crystal  method  remark  result
Pt(111) on HfSi(111) (FeB structure)  ML-r²SCAN+rVV10  this method failed a lab check  ideal work of separation 4.75 J m-2
non-crystalline Si₀.₆₂Al₀.₃Zr₀.₀₈O₁.₈₅  ML-r²SCAN+rVV10  a learned potential made the glass  gravimetric density 2.62 g/cm³
triiron silicide contact to SiGe(110)  ML-r²SCAN  -  interfacial energy 2.13 J m-2
aluminum(001) on bismuth oxychloride (001) (matlockite structure)  ML-r²SCAN+rVV10 with HSE06 band edges  -  electron injection barrier 0.01 eV